Estimates, from a fitted model

# ML-estimated Debye temperature θ_D [K]; ML-estimated rigidity modulus [GPa]; ML-estimated melting temperature [K]; ML-estimated Young's modulus E [GPa]
Al0.98In0.02P | 520 47.7 2261 120
RhCu4Sc | 350 57 1350 160
ZnCa2O3 | 520 64 1937 160
hexagonal Mn2Cd (P63/mmc) | 310 45.9 1299 120
TlMn2O2 | 240 29.5 1360 76
YNi2Ge2 | 350 49.4 1676 130
EuCu2Si1.1Ge0.9 | 290 51 1380 130
Al4W3 | 410 108 1973 270
Ti3Al0.7Ga0.3 | 470 57 1743 150
GaNa3N2 | 430 34.5 1077 90
Hf3Cu | 230 52 1617 140
PdP | 300 48.0 1154 130
tetragonal NaCo2Se2 (I4/mmm) | 220 19.1 1142 50
HfGa4Si2 | 320 56 1014 140
orthorhombic RhSn2La (Cmcm) | 230 32.5 1620 90
PdLaSb | 230 32.7 1637 90
GeAu2 | 160 21.7 815 64
Pt4Ca3Si4 | 280 51 1702 140
Ca2Mg3Au | 260 20.3 1013 52
Fe4SrP12 | 650 115 1522 270
ScCo2Al9 | 540 76 1433 190
hexagonal Co3YSi2 (P6/mmm) | 570 109 1884 280
WLaAsN | 310 66 2016 170
SnBi2Rh | 170 27.7 885 77